Machine-learning estimates, not calculations

- alpha-quartz SiO2 (space group P3221), nearest-neighbour pair of one K atom in an interstitial position and a single H interstitial: ML-predicted HSE06 (remark: shallow levels aren't counted) thermodynamic charge transition level (0/-2) from the valence band 7.69 eV
- monoclinic HfO2, complex of Se substituting for O and Ta replacing a Hf atom: surrogate HSE06 (remark: shallow levels aren't counted) position of the 0/-1 level above the VBM 4.88 eV